Mg<sub>3</sub>Ga<sub>2</sub>P<sub>4</sub>(100) slab (C2/c) by ML-r2SCAN+rVV10 → surface formation energy 0.8 J m⁻²
SrHf<sub>0.5</sub>Sn<sub>0.5</sub>O<sub>3</sub>/CaSnO<sub>3</sub> heterojunction on a (001) BaZrO<sub>3</sub> substrate by an ML model of a dielectric-dependent hybrid + SOC (remark: this method failed a lab check) → VBO (SrHf<sub>0.5</sub>Sn<sub>0.5</sub>O<sub>3</sub> relative to CaSnO<sub>3</sub>) 0.0 eV
melt-quenched amorphous GeSeS (atomic ratio Ge:Se:S = 29:55:16) by ML-r2SCAN+D3 (remark: a learned potential made the glass) → ΔE<sub>form</sub> -0.2 eV per atom
Ga<sub>2</sub>WN<sub>4</sub> (Cc) by ML-r²SCAN → ion-clamped dielectric constant (r²SCAN) 6.0
BaPtBi(102) slab (Pnma) by ML-r²SCAN → surface formation energy 0.5 J m⁻²
MnNb<sub>2</sub>V<sub>2</sub>CoSe<sub>8</sub> (R3m) by ML-r²SCAN → formation energy -0.9 eV per atom
SrVO<sub>2</sub>(SeO<sub>3</sub>)F (Pbca), silicon substituting for vanadium (Si<sub>V</sub>) by ML-r2SCAN with HSE06 band edges (remark: further charges may be stable) → (0/-) charge transition level above the VBM 2.2 eV
CsCo<sub>2</sub>TlBr<sub>8</sub> (R-3) by ML-HSE06 → estimated band gap E<sub>g</sub> 1.9 eV
Mg<sub>2</sub>Ag<sub>6</sub>Zn<sub>3</sub>P<sub>2</sub> (I-43m) by ML-r2SCAN, quasi-harmonic to first order → r2SCAN-calculated average linear thermal expansivity at T = 300 K 21 ppm/K
Pnma SrH<sub>2</sub>(011)/F-43m InP(110) interface by ML-r2SCAN+rVV10 with HSE06 band edges → VBO (SrH<sub>2</sub> relative to InP) -1.8 eV
K<sub>2</sub>C<sub>6</sub>ON<sub>8</sub> (Fddd) by ML-r²SCAN → hole effective mass 13 mₑ
face-centered cubic Pd, dilute Fe solute by ML-r²SCAN → enthalpy of dissolution of the solute from its elemental form -0.8 eV
melt-quenched amorphous Si<sub>20.5</sub>Sc<sub>15.4</sub>O<sub>64.1</sub> by ML-HSE06 (remark: a learned potential made the glass) → estimated band gap including tail states 5.6 eV
LuI<sub>3</sub> bilayer by ML-r2SCAN+rVV10 (remark: this method failed a lab check) → work of separation 0.18 J m⁻²
monolayer ZrNCl on Cu(100) by ML-r2SCAN+rVV10 with HSE06 band edges (remark: this method failed a lab check) → Schottky barrier height for electrons 0.1 eV
P-6m2 WN(10-10)/Pnma Sr<sub>2</sub>Sn(100) Schottky contact by ML-r2SCAN+rVV10 with HSE06 band edges (remark: this method failed a lab check) → Schottky barrier height for electrons 0.6 eV
Si<sub>0.875</sub>Sn<sub>0.125</sub>/Si<sub>0.3125</sub>Sn<sub>0.6875</sub> heterojunction on a (001) Ge substrate by ML-HSE06 + SOC (remark: this method failed a lab check) → VBO (Si<sub>0.875</sub>Sn<sub>0.125</sub> relative to Si<sub>0.3125</sub>Sn<sub>0.6875</sub>) -0.6 eV
C<sub>32</sub>H<sub>28</sub>CuN<sub>4</sub>O<sub>8</sub>(10-2) slab (P-1) by ML-r2SCAN+rVV10 → surface formation energy 0.2 J m⁻²
1L-GaTe contacted by Ru(10-10) by ML-r2SCAN+rVV10 → unrelaxed W<sub>sep</sub> 1.6 J m⁻²
RbCrOsO<sub>6</sub> (P312) by ML-r²SCAN → m<sub>e</sub>* 5 mₑ
SiHg3CdZn4Sn3O16 (P1) by ML-GW (G0W0 from r2SCAN) → estimated band gap E<sub>g</sub> 2.4 eV
SnSe bilayer by ML-r2SCAN+rVV10 (remark: this method failed a lab check) → work of separation 0.49 J m⁻²
AcAmAl2MoO9 (P1), (100) surface plane, from the bulk band edges by ML-r²SCAN → ionization energy 5.1 eV
La<sub>2</sub>SrB<sub>18</sub>(10-2) slab (P2<sub>1</sub>) by an ML model of the study of adsorption in HSE06 (starting from r2SCAN's structures) → E<sub>ads</sub>(S) from HSE06 -2.0 eV
melt-quenched amorphous GeTe (atomic ratio Ge:Te = 59:41) by ML-r2SCAN+D3 (remark: a learned potential made the glass) → estimated E<sub>gap</sub> (excl. tail states) 1.0 eV
Fd-3m TiW(110) [bcc (110)]/Fm-3m LiCl(100) Schottky contact by ML-r2SCAN+rVV10 with HSE06 band edges (remark: this method failed a lab check) → Schottky barrier height for electrons 2.9 eV
Pd<sub>2</sub>Ti<sub>3</sub>(11-20) slab (P-3m1) by ML-RPBE → DFT (RPBE) adsorption energy for S* -3.2 eV
Rb<sub>2</sub>Pd<sub>2</sub>Au(0001) slab (R-3m) by ML-r²SCAN → r2SCAN-calculated fluorine adsorption energy ΔE_F -1.7 eV
CdSiP<sub>2</sub> (Pna2<sub>1</sub>), T = 300 K by ML-r²SCAN → κ<sub>L</sub> (isotopically pure) 12 W m⁻¹ K⁻¹
LiMnPO<sub>4</sub> (I2<sub>1</sub>2<sub>1</sub>2<sub>1</sub>) by ML-r2SCAN+U and HSE06 → optical dielectric constant 2.7
I-43d Bi<sub>4</sub>Ge<sub>3</sub>O<sub>12</sub>(100)/Pm-3m BaSnO<sub>3</sub>(100) by ML-r2SCAN+rVV10 (remark: this method failed a lab check) → work of separation 1.3 J m⁻²
1L-Bi<sub>2</sub>Se<sub>3</sub> contacted by MoSi<sub>2</sub>(110) by ML-r2SCAN+rVV10 → unrelaxed W<sub>sep</sub> 1.2 J m⁻²